crystal; space group; system; theory; formation energy E_f [eV]
GdHf4HgN3; P-3m1, No. 164; neutral V_{N} center, N-rich limit; ML-r2SCAN; 4.24
VGeSe; P4/nmm, No. 129; neutral v_{V} center, V-rich limit; ML-r2SCAN; 1.94
Co21Ir6Al25Ge2; R-3m, No. 166; neutral V_{Co} center, Co-rich limit; ML-r2SCAN; 0.15
BiCu3O4; I-42m, No. 121; neutral V_{O} center, O-rich limit; ML-r2SCAN; 1.61
Ca2YSe3; Immm, No. 71; neutral V_{Ca} center, Ca-rich limit; ML-r2SCAN+rVV10; 1.71
CaGa12O19; P63/mmc, No. 194; neutral V_{O} center, O-rich limit; ML-r2SCAN; 4.55
CdCoS2; P-4m2, No. 115; neutral V_{S} center, S-rich limit; ML-HSE06; 3.06
Rb3Li3Te2Se; P-1, No. 2; neutral V_{Li} center, Li-rich limit; ML-r2SCAN+rVV10; 2.68
CaNb2S6; Pnma; neutral Ca vacancy, Ca-rich; ML-r2SCAN; 6.19
Li3Mg2Ni2; R-3m, No. 166; neutral V_{Ni} center, Ni-rich limit; ML-r2SCAN; 0.42
Cd3Be2O5; P42/mnm; neutral O vacancy, O-rich; ML-r2SCAN; 3.10
Sr3BeMnO6; C2/c, No. 15; neutral V_{Be} center, Be-rich limit; ML-r2SCAN+U; 7.70
Cd2GeO4; Cmc21; neutral Cd vacancy, Cd-rich; ML-r2SCAN; 5.21
C16H12O3; P21; neutral O vacancy, O-rich; ML-r2SCAN; 2.77
luzonite-type Ga3InAs4; -; neutral V_{Ga} center, Ga-rich limit; ML-r2SCAN; 3.54
Dy2WO6; P212121, No. 19; neutral V_{O} center, O-rich limit; ML-r2SCAN; 5.81
Ca6Mg2As2Te5; R-3m; neutral Te vacancy, Te-rich; ML-r2SCAN+rVV10; 4.59
La4Al2O9; P21/c, No. 14; neutral V_{O} center, O-rich limit; ML-r2SCAN; 6.42
SrTi4O9; Pmmn, No. 59; neutral V_{O} center, O-rich limit; ML-r2SCAN; 5.20
Sr4SnGe4S13; P21/c, No. 14; neutral V_{S} center, S-rich limit; ML-r2SCAN; 1.19
MgAl6P4Te4; F-43m, No. 216; neutral V_{P} center, P-rich limit; ML-r2SCAN+rVV10; 4.25
Ac2O2S; P-3m1, No. 164; neutral V_{S} center, S-rich limit; ML-r2SCAN; 5.64
Cs3BO3; Pbam; neutral O vacancy, O-rich; ML-r2SCAN; 5.82
GaNb4S8; F-43m, No. 216; neutral V_{S} center, S-rich limit; ML-r2SCAN+rVV10; 3.37